Approximate values from a learned model for materials that may not exist (not first-principles results):

## monoclinic Mg3YZr2Sb6 (C2/m)
ML-r²SCAN results
electrical resistivity times electron mean free path (ρ·λ) for transport along the best axis: 31 ×10⁻¹⁶ Ω m²

## Sr3CuSn6Rh2Au12 (P63mc)
ML-r²SCAN results
electrical resistivity times electron mean free path (ρ·λ) for transport along the best axis: 21 ×10⁻¹⁶ Ω m²

## Ru3O (P6322)
ML-r²SCAN results
electrical resistivity times electron mean free path (ρ·λ) for transport along the best axis: 6.6 ×10⁻¹⁶ Ω m²

## hexagonal SrAgAl (P-6m2)
ML-r²SCAN results
electrical resistivity times electron mean free path (ρ·λ) for transport along the best axis: 12 ×10⁻¹⁶ Ω m²

## Ba3Tm2SnGe (Imm2)
ML-r²SCAN results
electrical resistivity times electron mean free path (ρ·λ) for transport along the best axis: 40 ×10⁻¹⁶ Ω m²

## monoclinic Ag4Pt2Si (C2/m)
ML-r²SCAN results
electrical resistivity times electron mean free path (ρ·λ) for transport along the best axis: 11 ×10⁻¹⁶ Ω m²

## hexagonal YPd3Al2 (P6/mmm)
ML-r²SCAN results
electrical resistivity times electron mean free path (ρ·λ) for transport along the best axis: 6.4 ×10⁻¹⁶ Ω m²

## trigonal K3La2YV7O14 (P312)
ML-r²SCAN results
electrical resistivity times electron mean free path (ρ·λ) for transport along the best axis: 47 ×10⁻¹⁶ Ω m²

## La2HfCuAu2Zn3 (Amm2)
ML-r²SCAN results
electrical resistivity times electron mean free path (ρ·λ) for transport along the best axis: 11 ×10⁻¹⁶ Ω m²

## tetragonal ScFe4Ga8 (I4/mmm)
ML-r²SCAN results
electrical resistivity times electron mean free path (ρ·λ) for transport along the best axis: 15 ×10⁻¹⁶ Ω m²

## triclinic Ta4Fe3Cu3Sn8 (P1)
ML-r²SCAN results
electrical resistivity times electron mean free path (ρ·λ) for transport along the best axis: 28 ×10⁻¹⁶ Ω m²

## orthorhombic La2Rh2SiC (Immm)
ML-r²SCAN results
electrical resistivity times electron mean free path (ρ·λ) for transport along the best axis: 15 ×10⁻¹⁶ Ω m²